Estimates from a network trained on simulations for known or invented materials (not calculations).

We ran ML-r²SCAN+rVV10 on Zn2Au3I8Cl (P2/c, monoclinic) and found that its G is 6.3 GPa.

We ran ML-r²SCAN with HSE06 band edges on a HfOs/InAlP2(001) stack (remark: this method failed a lab check) and found that its barrier height Φ_Bn is 1.01 eV.

When CuScTe (F-43m, cubic) is calculated with ML-r²SCAN, the G is 25.9 GPa.

We ran ML-r²SCAN and HSE06 on CdIr2Se4 (Fd-3m) and found that its high-frequency dielectric constant ε_∞ is 10.6.

We ran ML-r²SCAN on the (001) surface of CsRbPdTeO5 (P21/m) and found that its surface formation energy is 0.25 J m⁻².

When ZrO(NO3)2 (P21) is calculated with ML-r²SCAN+rVV10, the m_e* is 5.2 m0.

When a VAu2/3C-SiC(001) stack is calculated with ML-r²SCAN with HSE06 band edges (remark: this method failed a lab check), the barrier height Φ_Bn is 0.42 eV.

When Hf2Si17Sn2PtO42 (P-1, triclinic) is calculated with ML-r²SCAN, the B_0 is 36.5 GPa.

We ran ML-r²SCAN+rVV10 on the (11-20) surface of WSbI (P63mc) and found that its surface formation energy is 0.44 J m⁻².

We ran ML-r²SCAN+rVV10 and PBEsol on BaGdAuTe3 (Cmcm, orthorhombic) and found that its static relative permittivity is 18.9.

We ran ML-PBEsol+U on Ba5LuTa3FeO15 (P213, cubic) (remark: without LO-TO splitting) and found that its highest optical phonon frequency at Γ is 831 cm⁻¹.

When CuCd2ZnO4 (Imma, orthorhombic) is calculated with ML-r²SCAN, the static relative permittivity is 19.6.

When C26H20P2O4Te4 (P-1, triclinic) is calculated with ML-r²SCAN+rVV10, the hole effective mass is 3.21 m0.

We ran ML-r²SCAN on Zr7ScIn3Rh2Au3 (100) (Amm2, orthorhombic) and found that its electron work function is 3.85 eV.

When single-layer SnSe2 on a Ta2Se electrode is calculated with ML-r²SCAN+rVV10 with HSE06 band edges (remark: this method failed a lab check), the barrier height Φ_Bn is 0.13 eV.

We ran ML-r²SCAN on a Ru2Si/CdTe(110) stack and found that its interface energy per unit area is 1.32 J m⁻².